Estimated by a model fitted to DFT

Crystal	Method	Remark	Interface separation energy [J m-2]
NbP(001) (I41md) on a SmSF(001) (P4/nmm) substrate	ML-r2SCAN+rVV10	this method failed a lab check: work of separation	2.2
Fm-3m TiN(100) on Fm-3m LaMg3(110)	ML-r2SCAN+rVV10	-	1.63